# A fitted model's guesses for possibly hypothetical materials

[ML-DFT-r2SCAN] Y3PtSi3 (yttrium platinum silicide) (Imm2): absorption of a small sphere in water (700 to 1350 nm) = 6.83 μm²/μm³
[ML-r2SCAN+rVV10] LiInTe4 (lithium indium telluride) (C2/m): absorption of a small sphere in water (700 to 1350 nm) = 3.55 μm²/μm³
[ML-DFT-r2SCAN] MnAl4 (Cm): absorption of a small sphere in water (700 to 1350 nm) = 3.31 μm²/μm³
[ML-DFT-r2SCAN] La2Al6Ga5Cu3Au (I-42m): absorption of a small sphere in water (700 to 1350 nm) = 4.05 μm²/μm³